Approximate values from a learned model for possibly hypothetical materials (not calculations):

Rh47Sn23BH [Pm]
functional: ML-r2SCAN
formation enthalpy: -0.34 eV/atom

Ca6In3Ga2Au [P3m1]
functional: ML-r2SCAN
predicted VBM–CBM gap: 0.00 eV

Sm3MgVSO11 [C2/m]
functional: ML-r2SCAN
remark: 4f levels left out
predicted VBM–CBM gap: 3.30 eV

Na5Pr4Si4O16F [I-4], fluorine vacancy
functional: ML-DD-RSH-CAM
remark: further charges may be stable; 4f levels left out
charge-state transition level (+/0) referenced to the VBM: 6.35 eV

Pt3Sn contact to 6H-SiC(000-1)
functional: ML-r2SCAN with HSE06 band edges
remark: this method failed a lab check
ΦBn: 0.79 eV

Ag(111) on Li3PO4(010)
functional: ML-r2SCAN+rVV10 with HSE06 band edges
ΦBn: 4.54 eV

KNbO3/AgTaO3 heterostructure on KNbO3(001)
functional: an ML model of a dielectric-dependent hybrid + SOC
remark: this method failed a lab check
valence-band edge of KNbO3 above that of AgTaO3: -0.43 eV

Ru (ruthenium) [Fm-3m], dilute Sr solute
functional: ML-r2SCAN
enthalpy of solution from the pure element: 4.31 eV

Mg2ZrSiS5 [P4122]
functional: ML-r2SCAN
ε∞ (r2SCAN): 8.7

NbO(AsO4) [Pnma], neutral oxygen vacancy, under oxygen-rich conditions
functional: ML-r2SCAN
defect formation enthalpy ΔHf: 2.22 eV

Se0.58Si0.31Sb0.07As0.04 glass
functional: ML-r2SCAN+rVV10
remark: a learned potential made the glass
energy of formation ΔEf: -0.30 eV/atom

La2V2N5(113) slab [C2/m]
functional: ML-PBEsol
specific surface energy: 1.10 J m⁻²